Estimated by a model fitted to DFT

A complex of C replacing an O atom and a Se_O substitution in wurtzite ZnO [P63mc] was studied in estimated HSE06, where its defect-pair binding energy for C_O(+4) + Se_O(0) → C_O–Se_O(+4) equals 0.85 eV. Within ML-estimated HSE06, the first-neighbour pair formed by Ta at a site normally held by Zn and one Be atom in place of a host Zn atom in zinc-blende ZnS [F-43m] is found to have a binding energy (positive if they attract) (Be_Zn(0) + Ta_Zn(0) → Be_Zn–Ta_Zn(0)) of 0.16 eV. Within ML-predicted HSE06, K on the Ga sublattice next to Mn at an interstitial site in zinc-blende GaSb is found to have an energy gain upon K_Ga(-2) + Mn_i(+1) → K_Ga–Mn_i(-1) of 0.76 eV. The As_Ge-Mg_Ge complex in diamond-cubic Ge [Fd-3m] was studied in estimated HSE06, where its binding energy (positive if they attract) (between neutral defects) equals 1.77 eV. The Ga_Si-Na_Si pair in quartz (SiO2) [P3221] was studied in ML-HSE06, where its binding energy (positive if they attract) (Ga_Si(-1) + Na_Si(-2) → Ga_Si–Na_Si(-3)) equals -0.94 eV. Within ML-HSE06, Br on O's site next to Nb on Hf's site in baddeleyite-type HfO2 is found to have a binding energy (positive if they attract) (Br_O(+1) + Nb_Hf(0) → Br_O–Nb_Hf(+1)) of 0.33 eV. Within ML-predicted HSE06, a complex of Be substituting for In and interstitial Fe in bixbyite In2O3 is found to have a defect-pair binding energy for Be_In(-1) + Fe_i(+1) → Be_In–Fe_i(0) of 1.3 eV. Vanadium in an interstitial position next to an Al substitutional in Si-I was studied in ML-DFT-HSE06, where its binding energy (positive if they attract) (Fermi level at the valence band's top) equals 1.19 eV. W on the Zr sublattice and the Be_Zr substitutional defect side by side in monoclinic ZrO2 was studied in estimated HSE06, where its energy lowering upon pairing, Be_Zr(0) + W_Zr(+2) → Be_Zr–W_Zr(+2) equals 0.53 eV. Within estimated HSE06, C on B's site next to F on N's site in cubic BN is found to have a binding energy (positive if they attract) (C_B(0) + F_N(0) → C_B–F_N(0)) of 2.67 eV. Al substituting for C directly beside an extra Cr atom between lattice sites in diamond was studied in surrogate HSE06, where its charge-conserving binding energy for Al_C(-1) + Cr_i(+2) → Al_C–Cr_i(+1) equals 3.31 eV. The complex formed by a La atom occupying a Ga lattice site and interstitial vanadium in zinc blende GaAs [No. 216] was studied in surrogate DFT-HSE06, where its pairing energy (energy cost of separating the pair) for La_{Ga} (q = 0) + vanadium_{i} (q = +1) -> (La_{Ga}-vanadium_{i}) (q = +1) equals 0.29 eV. Ge on Mo's site next to interstitial F in molybdenite (MoS2) [P63/mmc] was studied in surrogate HSE06, where its energy released by the reaction Ge_Mo(0) + F_i(-1) → Ge_Mo–F_i(-1) equals 0.21 eV. Within ML-estimated HSE06, Al on W's site next to interstitial F in bulk 2H-WS2 is found to have a complex binding energy with E_F at the conduction band's bottom of -1.2 eV. Within ML-estimated HSE06, one Fe atom in an interstitial position with substitutional N on the O site as its nearest neighbour in rutile SnO2 [P42/mnm] is found to have a pair binding energy at total charge +1 of 1.14 eV. Within ML-estimated HSE06, phosphorus replacing an oxygen atom beside an iodine atom occupying an oxygen site in crystalline InGaZnO4, with Ga and Zn ordered in rows is found to have a neutral complex dissociation energy of 1.62 eV.